README: all listed values are machine-learned estimates of what the stated method would give and should not be cited as calculations or measurements. Some random noise has been added.

Property: interstitial detachment energy (cost of moving the added interstitial far from the cluster, all species neutral); system: one Ag atom in an interstitial position attached to a vacant site bordered by two Bi in substitutional positions in diamond cubic silicon (Fd-3m); ML-HSE06 value: about 2.7 eV.
System: the Al_Ge substitutional defect where HfGe₂ (C49) meets Ge(100) (remark: an idealized interface); functional: ML-r2SCAN; interface segregation energy (referenced to the dopant inside the semiconductor, negative if the best interface site attracts it): -0.6 eV.
As for the Ge_Si substitutional defect placed at the LaGe-on-Si(110) interface (remark: an idealized interface), the segregation energy (final minus initial energy as the dopant leaves the semiconductor interior for the best interface site) with ML-r2SCAN comes out at -0.4 eV.
With the ML-HSE06 functional, the interstitial-to-cluster binding energy for one Al atom in an interstitial position bound to a vacant site bordered by one Zn in substitutional positions in α-Ge (remark: all defects neutral) works out to 4.49 eV.
The ML-HSE06 result for the pair binding energy for neutral defects (positive means attraction) of an O–Ca defect pair (O<sub>i</sub>–Ca<sub>Si</sub>) in Si (silicon) is 1.2 eV.
For the interface between Ga(010) and molybdenum disilicide-structured WSi₂(101) containing 13.6 Cl atoms per square nanometre (remark: not checked against measurements), the separation energy per unit area (after relaxation, impurity kept on the side that minimizes the energy) at the ML-r2SCAN level of theory is 1.31 J m⁻².
Note on the Rh(111)-on-rock salt-structured TiN(001) interface carrying Ti at 3.4 atoms per nm² (remark: this method has passed no lab check, and failed one on pairs that react): separation energy per unit area (after relaxation, impurity kept on the side that minimizes the energy) with ML-r2SCAN+rVV10 is 3.6 J m⁻².
Result for the complex formed when a single Zn interstitial joins the PV complex in diamond-cubic Ge (Fd-3m), ML-HSE06 level, attachment energy (one extra neutral interstitial joining a neutral cluster, positive if bound): 4.7 eV.
The value we adopt for the ML-r2SCAN impurity-modified work of separation of Sn(100) deposited over an amount of Si equivalent to 1 ML on delafossite-structured PdCoO₂(011̄2) (remark: not checked against measurements) is 1.0 J m⁻².
Method: ML-HSE06; property: incremental interstitial binding energy; structure: the complex formed when the Cu_i defect joins a monovacancy with three N substituted in its first shell in germanium (remark: all defects neutral); value: 2.4 eV.
Density functional theory with ML-r2SCAN puts the relaxed work of separation (cost per unit area of detaching the film, with the impurity on the more favourable face) for an overlayer of Au(111) on baryte-structured BaSO₄(100) with B impurities at 1.2e15 cm⁻² at the buried interface (remark: not checked against measurements) at 0.47 J m⁻².
The ML-HSE06 value of the full dissociation energy (cost of separating the cluster into a vacancy and individual dopants, all neutral) for the BBe2V complex in diamond cubic silicon is about 3.67 eV.
Evaluating the interstitial-to-cluster binding energy for Pd at an interstitial site bound to a vacancy with four Mg on neighbouring lattice sites in diamond cubic Si (Fd3̄m) (remark: all defects neutral) with ML-HSE06 gives 3.0 eV.
The ML-HSE06 result for the binding energy (positive if they attract) (between neutral defects) of Br on S's site next to Ta on W's site in 2H-WS2 (P63/mmc) is 1.7 eV.
Note on Al in an interstitial position adjacent to Na in an interstitial position (Al_i–Na_i) in Si-I: binding energy (positive if they attract) (between neutral defects) with ML-HSE06 is 1.0 eV.
